Properties predicted by machine learning.

formula, functional, remark, work of separation W_sep [J/m²]
Zr(0001)/Sn-terminated Zr2SnC(0001) (211 MAX structure) stack, ML-r²SCAN+rVV10, this method failed a lab check, 3.37
Sn(100)/Sr2TiO4(001) (K2NiF4 structure) stack, ML-r²SCAN+rVV10, this method failed a lab check, 0.73